Estimates, from a fitted model

For each compound: ML-estimated elastic constant c12 [gigapascals]; ML-estimated formation enthalpy [eV/atom]
Sr0.05Ba0.95Cl2: 19.3 -2.97
Eu2Ge2O7: 74 -2.72
ErS4V: 25.7 -1.41
Ba0.9Eu0.1B5.67: 19.6 -0.49
BeCl4Li2: 13.7 -1.96
Rb0.9Ge0.1: 3.14 -0.03
AgAsPd: 94 -0.24
HfC0.75Si0.25: 104 -1.02
Cu2GeMn: 102 -0.07
Cu0.05Ni0.95: 144 -0.01
BaK2O12P4: 18.9 -2.70
Mn3Ga2Si2.98Ge0.02O12 (#230): 114 -2.65
AsGaS4Sb2Se3: 12.1 -0.34
Ta0.78W0.22: 168 -0.04
Cd3Cl3FeI6: 14.7 -0.81
Al2Co3O12Te3: 57 -1.76
H2O2Sr: 29.1 -2.01
F6Se (#229): 3.03 -1.59
O8Pt2W3: 125 -1.60
MgO9Pb3Ta2: 80 -2.37
GaNaS2: 29.8 -1.18
Al0.89Mn0.11: 43.5 -0.12
Fe0.68Ni0.32: 108 -0.01